{"formula": "WP2(010) on BaAg2(011)", "xc": "ML-r2SCAN+rVV10", "ΔΦ (film relative to the substrate) [eV]": 2.7}
{"formula": "HfRu(100) on RhSi(100)", "xc": "ML-r2SCAN+rVV10", "ΔΦ (film relative to the substrate) [eV]": -0.5}
{"formula": "CuMnAs(110) on WP2(111), fit 3", "xc": "ML-r2SCAN+rVV10", "ΔΦ (film relative to the substrate) [eV]": -0.5}
{"formula": "I4/mmm Mn2Au(001) on P63/mmc PdTe(10-10)", "xc": "ML-r2SCAN+rVV10", "ΔΦ (film relative to the substrate) [eV]": -1.0}
{"formula": "HfW2(100) on ZrSi(111)", "xc": "ML-r2SCAN+rVV10", "ΔΦ (film relative to the substrate) [eV]": -0.1}
{"formula": "Cmcm ZrSi2(010) on P21/m Ir4Si5(001)", "xc": "ML-r2SCAN+rVV10", "ΔΦ (film relative to the substrate) [eV]": -0.4}
{"formula": "Sr(0001) on LaS(100)", "xc": "ML-r2SCAN+rVV10", "ΔΦ (film relative to the substrate) [eV]": 0.8}
{"formula": "P213 PtAl(100) on Fm-3m YH2(110)", "xc": "ML-r2SCAN+rVV10", "ΔΦ (film relative to the substrate) [eV]": 2.8}
{"formula": "Pm-3m TiTc(100) on Pm-3m Cu3Au(100)", "xc": "ML-r2SCAN+rVV10", "ΔΦ (film relative to the substrate) [eV]": -0.3}
{"formula": "In(110) on YGa2(10-11), fit 4", "xc": "ML-r2SCAN+rVV10", "ΔΦ (film relative to the substrate) [eV]": 0.0}
{"formula": "Pt(110) on NbTe4(100), fit 3", "xc": "ML-r2SCAN+rVV10", "ΔΦ (film relative to the substrate) [eV]": 0.7}
{"formula": "Ag(111) on cubic La(110)", "xc": "ML-r2SCAN+rVV10", "ΔΦ (film relative to the substrate) [eV]": 1.6}